copper metavanadate (CuV2O6) in C2/c, neutral vanadium-site vacancy, at the V-rich extreme; ML-DFT-r2SCAN; formation enthalpy 11.23 eV
NaScAu2In2 in Pmn21, neutral Sc-site vacancy, at the Sc-rich extreme; ML-DFT-r2SCAN; formation enthalpy 2.51 eV
LiHoCdP2 in Pnma, neutral Li vacancy, Li-rich; ML-DFT-r2SCAN; formation enthalpy 2.00 eV
CaWO4 in I4/mmm, neutral O vacancy, O-rich; ML-DFT-r2SCAN; formation enthalpy 5.27 eV
CrFeP in Pnma, neutral P-site vacancy, at the P-rich extreme; ML-DFT-r2SCAN; formation enthalpy 4.04 eV
Co2MnPd in Fm-3m, neutral Co-site vacancy, at the Co-rich extreme; ML-DFT-r2SCAN; formation enthalpy 1.15 eV
Sr2YCu2CrO8 in P4/mmm, neutral O-site vacancy, at the O-rich extreme; ML-r²SCAN+U; formation enthalpy 0.95 eV
UNiIr2 in C2/m, neutral Ni-site vacancy, at the Ni-rich extreme; ML-DFT-r2SCAN; formation enthalpy 1.48 eV
LaRuRhP2 in I-4m2, neutral La-site vacancy, at the La-rich extreme; ML-DFT-r2SCAN; formation enthalpy 3.80 eV
La3Rh2Au4 in C2/m, neutral Au-site vacancy, at the Au-rich extreme; ML-DFT-r2SCAN; formation enthalpy 1.22 eV
Cs5As4Pt2Se2 in Immm, neutral Se vacancy, Se-rich; ML-DFT-r2SCAN; formation enthalpy 2.68 eV
Ce2ZnPtO6 in P21/c, neutral Zn-site vacancy, at the Zn-rich extreme; ML-DFT-r2SCAN; formation enthalpy 2.77 eV
Zr3Al2N in P4132, neutral N-site vacancy, at the N-rich extreme; ML-DFT-r2SCAN; formation enthalpy 4.07 eV
BaTm6Ge7O24 in P21/m, neutral O-site vacancy, at the O-rich extreme; ML-DFT-r2SCAN; formation enthalpy 3.39 eV
HfVO4 in I41/amd, neutral O-site vacancy, at the O-rich extreme; ML-r²SCAN+U; formation enthalpy 5.41 eV
Tl3Ga5O12 in P1, neutral O vacancy, O-rich; ML-DFT-r2SCAN; formation enthalpy 1.92 eV
CaSnTeO6 in P42nm, neutral O-site vacancy, at the O-rich extreme; ML-DFT-r2SCAN; formation enthalpy 2.86 eV
C12H11BrO2 in P21, neutral O vacancy, O-rich; ML-r²SCAN+rVV10; formation enthalpy 2.69 eV
ScZr2VC4 in R-3m, neutral C-site vacancy, at the C-rich extreme; ML-DFT-r2SCAN; formation enthalpy -0.01 eV
Ti15MnC8 in R3m, neutral Mn-site vacancy, at the Mn-rich extreme; ML-DFT-r2SCAN; formation enthalpy 1.30 eV
K2AsP2 in Fddd, neutral As-site vacancy, at the As-rich extreme; ML-r²SCAN+rVV10; formation enthalpy 1.69 eV
CaGeN2 in I-42d, neutral Ge vacancy, Ge-rich; ML-DFT-r2SCAN; formation enthalpy 5.83 eV
Nb14Si3SbC in P2/m, neutral Nb-site vacancy, at the Nb-rich extreme; ML-DFT-r2SCAN; formation enthalpy 2.01 eV
LiAlMo4O8 in Pmc21, neutral O-site vacancy, at the O-rich extreme; ML-r²SCAN+U; formation enthalpy 5.13 eV
Mg(OH)2 in P212121, neutral H vacancy, H-rich; ML-DFT-r2SCAN; formation enthalpy 2.83 eV
Ca3InGaCu6Mo3O24 in R3m, neutral O-site vacancy, at the O-rich extreme; ML-DFT-r2SCAN; formation enthalpy 0.10 eV
Bi2CuScS5 in Cmc21, neutral Sc-site vacancy, at the Sc-rich extreme; ML-r²SCAN+rVV10; formation enthalpy 7.00 eV
TaMnTeIn in F-43m, neutral Te-site vacancy, at the Te-rich extreme; ML-DFT-r2SCAN; formation enthalpy 1.72 eV
Cu2CdHfS4 in I-4, neutral S-site vacancy, at the S-rich extreme; ML-DFT-r2SCAN; formation enthalpy 3.34 eV
ScFeO3 in Pnma, neutral Sc-site vacancy, at the Sc-rich extreme; ML-r²SCAN+U; formation enthalpy 12.03 eV
In2Bi2MoPtSe3 in C2/m, neutral Se vacancy, Se-rich; ML-DFT-r2SCAN; formation enthalpy 2.36 eV
Rb3Ca2US6 in C2/m, neutral S-site vacancy, at the S-rich extreme; ML-r²SCAN+rVV10; formation enthalpy 3.99 eV